Machine-learning estimates (not calculations).

formula; symmetry; system; theory; remark; trap level Et − Ev (0/-1) [eV]
NaSnS3; P-1; Ga_S defect; ML-hybrid DFT (HSE06); further charges may be stable; 1.8
Cs6SiBi3OsAu3; R-3; V_Bi defect; ML-hybrid DFT (HSE06); further charges may be stable; 1.2
BiSb3O9; P2_1/m; Pb_Bi defect; ML-r2SCAN with HSE06 band edges; further charges may be stable; 1.2
InGaP2; I-42d; P_i defect; ML-r2SCAN with HSE06 band edges; further charges may be stable; 1.3
MgGeO3; Pbca; Li_Mg defect; ML-hybrid DFT (HSE06); further charges may be stable; 1.1
rocksalt AlN; -; C_N defect; ML-hybrid DFT (HSE06); further charges may be stable; 0.8
Mg6SeS5; C2/m; P_Se defect; ML-hybrid DFT (HSE06); further charges may be stable; 1.0
MgNa6H8; Fm-3m, no. 225; holmium on the sodium site; ML-DD-RSH-CAM; "further charges may be stable; 4f levels left out"; 6.0